# Neural-network predictions for materials that may not exist (not simulated directly)

LuAlCO(0001) in #186, from the bulk band edges / ML-HSE / IP 4.29 eV
BaLa5In4 in P4/mmm, neutral La vacancy, La-rich / ML-r²SCAN / E_f 1.31 eV
hexagonal CrSb(10-10) on a hexagonal InN(10-10) substrate / ML-r2SCAN+rVV10 (remark: this method failed a lab check) / separation work 1.70 J m⁻²
RaZnFe4O8 in #44 / ML-r²SCAN / electronic contribution to the dielectric constant 4.59
tetragonal Ba2ZrS4(001)/orthorhombic YAlO3(110) stack / ML-r2SCAN+rVV10 with HSE06 band edges / valence band offset of the film with respect to the substrate 2.07 eV
rhenium (Re) in #194, dilute limit of Ba doping / ML-r²SCAN / ΔH_sol (elemental solute reference) 6.68 eV
MgPdAl in #62 / ML-r2SCAN+rVV10 / G 33.4 GPa
YIn on Si(111), with segregated Mo / ML-r2SCAN with HSE06 band edges (remark: this method failed a lab check) / Schottky barrier to the conduction band 0.36 eV
SrAg2O4 in I41/a / ML-r²SCAN / ε_elec from r2SCAN 7.07
Ga5PN6(010) in #36 / ML-r2SCAN+rVV10 / IP 5.62 eV
Ti4MoRu3O16 in C2/c / ML-r2SCAN, with HSE06's ε∞ / εs 69
cubic TbMg(110) on tetragonal HgI2(001) / ML-r2SCAN+rVV10 with HSE06 band edges (remark: this method failed a lab check; 4f levels left out) / Schottky barrier to the conduction band 0.04 eV